Predictions of a model fitted to DFT for materials that may not exist (not first-principles results):

Calculations on aluminum (001) on top of cobalt monosilicide (110) with ML-r2SCAN+rVV10 (remark: this method failed a lab check) yield a θc of 5 degrees.
Calculations on Ni(111) on TiAl-ended Ti3AlN(001) (antiperovskite structure) with ML-r2SCAN+rVV10 (remark: this method failed a lab check) yield a θc of 45 degrees.
With ML-r2SCAN+rVV10, we obtain for cobalt (0001) on top of tetragonal zirconia-type hafnium oxide (101) (remark: this method failed a lab check) a θc of 119 degrees.
With ML-r2SCAN+rVV10, we obtain for Cu₃Au (111) on top of palladium silicide (112̄1) (remark: this method failed a lab check) a θc of 41 degrees.
Calculations on Ir(111) on MoSi-ended Mo3Si(001) (A15 structure) with ML-r2SCAN+rVV10 (remark: this method failed a lab check) yield a θc of 50 degrees.
With ML-r2SCAN+rVV10, we obtain for vanadium (110) on top of graphite-type carbon (0001) (remark: this method failed a lab check) a θc of 115 degrees.
Calculations on barium (110) on top of lanthanum phosphate (010) with ML-r2SCAN+rVV10 (remark: this method failed a lab check) yield a θc of 35 degrees.
Calculations on chromium (110) on top of Sr-terminated strontium stannate (010) with ML-r2SCAN+rVV10 (remark: this method failed a lab check) yield a θc of 130 degrees.
Calculations on Cd(0001) on Nb2C(01−11) (anti-CdI2 structure) with ML-r2SCAN+rVV10 (remark: this method failed a lab check) yield a θc of 0 degrees.
Calculations on platinum (001) on top of niobium nitride (001) with ML-r2SCAN+rVV10 (remark: this method failed a lab check) yield a θc of 65 degrees.
With ML-r2SCAN+rVV10, we obtain for platinum (001) on top of Al-terminated Nb₂AlC (0001) (remark: this method failed a lab check) a θc of 2 degrees.
Calculations on Y(0001) on WC-ended W2C(110) (ζ-Fe2N structure) with ML-r2SCAN+rVV10 (remark: this method failed a lab check) yield a θc of 0 degrees.
Calculations on W(110) on GeO2(110) (rutile structure) with ML-r2SCAN+rVV10 (remark: this method failed a lab check) yield a θc of 119 degrees.
With ML-r2SCAN+rVV10, we obtain for titanium nitride (001) on top of molybdenum monoboride (110) (remark: this method failed a lab check) a θc of 77 degrees.
With ML-r2SCAN+rVV10, we obtain for ruthenium aluminide (110) on top of Ta-terminated ditantalum boride (001) (remark: this method failed a lab check) a θc of 31 degrees.
Calculations on cobalt (0001) on top of Sr-terminated strontium zirconate (010) with ML-r2SCAN+rVV10 (remark: this method failed a lab check) yield a θc of 122 degrees.
With ML-r2SCAN+rVV10, we obtain for beryllium (0001) on top of tungsten monoboride (110) (remark: this method failed a lab check) a θc of 45 degrees.
Calculations on Cu3Au(111) on Mo-ended MoB2(0001) (rhombohedral MoB2 structure) with ML-r2SCAN+rVV10 (remark: this method failed a lab check) yield a θc of 0 degrees.
Calculations on chromium (110) on top of corundum-type gallium oxide (0001) with ML-r2SCAN+rVV10 (remark: this method failed a lab check) yield a θc of 116 degrees.
With ML-r2SCAN+rVV10, we obtain for nickel monoaluminide (110) on top of vanadium pentoxide (001) (remark: this method failed a lab check) a θc of 109 degrees.
With ML-r2SCAN+rVV10, we obtain for iridium (001) on top of ditungsten carbide (101) (remark: this method failed a lab check) a θc of 61 degrees.
With ML-r2SCAN+rVV10, we obtain for titanium (0001) on top of C-terminated tungsten carbide (0001) (remark: this method failed a lab check) a θc of 0 degrees.
With ML-r2SCAN+rVV10, we obtain for sodium (110) on top of lithium carbonate (001) (remark: this method failed a lab check) a θc of 87 degrees.
With ML-r2SCAN+rVV10, we obtain for CuAu (101) on top of aluminum nitride (101̄0) (remark: this method failed a lab check) a θc of 71 degrees.